compound; space group; case; functional; remark; result
Ti7Si; Im-3m, No. 229; -; ML-r2SCAN meta-GGA; -; heat of formation -0.14 eV/atom
Cu2Li4Rb3Cs3F18; P-3m1, No. 164; -; ML-HSE06 hybrid DFT; -; estimated bandgap 0.43 eV
two-layer Ca(OH)2(H2O) slab; -; -; ML-r2SCAN+rVV10; this method failed a lab check; work of separation W_sep 0.580 J m⁻²
TiN(100)/ML SnSe junction; -; -; ML-r2SCAN+rVV10 with HSE06 band edges; this method failed a lab check; n-type Schottky barrier 0.09 eV
amorphous HfSiZnOx (Hf:Si:Zn = 60:25:15); -; -; ML-r2SCAN+rVV10; a learned potential made the glass; material density 7.21 g/cm3
caesium metaphosphate (1 0 -2); P21/c, No. 14; from the bulk band edges; ML-r2SCAN meta-GGA; -; E_vac − E_VBM 6.17 eV
Ru(10-11)/ML GaSe junction; -; -; ML-r2SCAN+rVV10; -; unrelaxed work of separation W_sep 1.23 J m⁻²
SnInRh2Sr; P-43m, No. 215; -; ML-r2SCAN meta-GGA; -; estimated bandgap 0.00 eV